Calculated results with some random noise added

[approximate DFT-HSE06] monoclinic hafnium dioxide (P2_1/c), Ta–H defect pair (Ta_Hf–H_i): binding energy E_b (isolated defects minus complex) for Ta_Hf^{+} + H_i^{-} → (Ta_Hf-H_i)^{0} = 0.68 eV
[approximate DFT-HSE06] wurtzite gallium(III) nitride (P6_3mc), C–O defect pair (CGa–ON): binding energy E_b (isolated defects minus complex) for C_Ga^{+} + O_N^{+} → (C_Ga-O_N)^{2+} = 0.74 eV